Output of a DFT surrogate for real and hypothetical materials (not first-principles results).

Crystal & Symmetry & Functional & Bulk modulus B$_0$ [GPa] \\
\hline
LiO$_7$SbW$_2$ & P2$_1$, no. 4 & ML-r2SCAN+U & 82 \\